Machine-learning estimates, not calculations

ML-estimated r2SCAN+rVV10 gives the Co(0001)/WO3(−101) interface (remark: this method failed a lab check: a work of adhesion's change between two substrates) a work of separation of 1 J/m².
ML-estimated r2SCAN+rVV10 predicts that Cmcm Pd3Te2(110) on Fm-3m Co2MnSi(111) has a work of separation of 3.2 J/m².
ML-estimated r2SCAN+rVV10 gives the Y(0001)/NbO(110) interface (remark: this method has passed no lab check, and failed one on pairs that react) a work of separation of 3.3 J/m².
ML-estimated r2SCAN+rVV10 predicts that P6/mmm TaB2(10-12) on Fm-3m TaN(100) has a work of separation of 4.4 J/m².
ML-estimated r2SCAN+rVV10 gives Cmcm AgCuS(001) covered by Fm-3m PbSe(111) a work of separation of 0.4 J/m².
ML-estimated r2SCAN+rVV10 gives Fm-3m Li2Se(111) covered by Fm-3m Ni(111) (remark: this method failed a lab check: work of separation) a work of separation of 0.8 J/m².
ML-estimated r2SCAN+rVV10 gives Im-3m Fe(100) on Fm-3m LaMg3(100) a work of separation of 2.7 J/m².
ML-estimated r2SCAN+rVV10 predicts that Fm-3m YN(100) covered by C2 Ni5Ge3(110) (remark: this method failed a lab check: work of separation) has a work of separation of 1.9 J/m².
ML-estimated r2SCAN+rVV10 predicts that P6/mmm TaB2(10-12) covered by P-6m2 WN(10-10) has a work of separation of 2.3 J/m².
ML-estimated r2SCAN+rVV10 predicts that P42/mnm SnO2(110) covered by Im-3m Cr(100) (remark: this method failed a lab check: work of separation) has a work of separation of 2.4 J/m².
ML-estimated r2SCAN+rVV10 gives Pmmn Ag3Sn(100) covered by Pmmn Cu3Al(001) a work of separation of 2.2 J/m².
ML-estimated r2SCAN+rVV10 gives Fm-3m Ag(100) covered by P-3m1 Ta2C(01-11) a work of separation of 2.6 J/m².
ML-estimated r2SCAN+rVV10 gives Fm-3m Rh(110) on P4/nmm LaCuOS(001) (remark: this method failed a lab check: work of separation) a work of separation of 2.7 J/m².
ML-estimated r2SCAN+rVV10 predicts that F-43m ZnTe(111)B covered by Pm-3m FeNi3(111) (remark: this method failed a lab check: work of separation) has a work of separation of 1.7 J/m².
ML-estimated r2SCAN+rVV10 gives R-3m MgAl2Se4(0001) covered by Pm-3m LiTl(100) (remark: this method failed a lab check: work of separation) a work of separation of 0.5 J/m².
ML-estimated r2SCAN+rVV10 gives I4/m Ti5Se4(110) on Cmcm Pd3S(001) a work of separation of 1.7 J/m².
ML-estimated r2SCAN+rVV10 gives P-4m2 Si3Ge(112) [diamond structure (110)] covered by R-3m NaInS2(10-14) a work of separation of 0.8 J/m².
ML-estimated r2SCAN+rVV10 gives P63/mmc Co(10-10) covered by P6222 NbSi2(10-11) a work of separation of 4.3 J/m².
ML-estimated r2SCAN+rVV10 predicts that P21/m TiS3(001) covered by P42/mnm TaO2(100) (remark: this method failed a lab check: work of separation) has a work of separation of 0.3 J/m².
ML-estimated r2SCAN+rVV10 gives Fm-3m CdO(100) covered by Fm-3m Cu(100) (remark: this method failed a lab check: work of separation) a work of separation of 1.5 J/m².
ML-estimated r2SCAN+rVV10 gives P63/mmc ZrNi3(0001) covered by Pm-3m ZrRu(111) a work of separation of 4.1 J/m².
ML-estimated r2SCAN+rVV10 gives the Ce(001)/BaO(110) interface (remark: this method failed a lab check: a work of adhesion's change between two substrates) a work of separation of 1.6 J/m².
ML-estimated r2SCAN+rVV10 gives P63mc BeO(10-10) covered by Pm-3m TiRu(110) (remark: this method failed a lab check: work of separation) a work of separation of 2 J/m².
ML-estimated r2SCAN+rVV10 predicts that I4/mmm SnF4(001) covered by P63/mmc Pt2Si3(10-10) (remark: this method failed a lab check: work of separation) has a work of separation of 1.2 J/m².